Estimates from a network trained on simulations.

[ML-r2SCAN] B₄C₄Li₃ (P2/m): energy of formation = -0.3 eV per atom
[ML-r2SCAN] Ca₃GaSn₁₂ (P4/mmm): energy of formation = -0.2 eV per atom
[ML-r2SCAN] Ga₂TaZr₃ (Fmm2): energy of formation = -0.5 eV per atom
[ML-r2SCAN] TbPoF (P213): energy of formation = -2.7 eV per atom
[ML-r2SCAN] Sc₁₁Y (P6/mmm): energy of formation = 0.1 eV per atom
[ML-r2SCAN] Al₂LaPd₂Pt₂Zr (Amm2): energy of formation = -1.0 eV per atom
[ML-r2SCAN+U] Al₂GaO₄ (C2/c): energy of formation = -2.9 eV per atom
[ML-r2SCAN] Ta5Be2As (I4/mcm): energy of formation = -0.4 eV per atom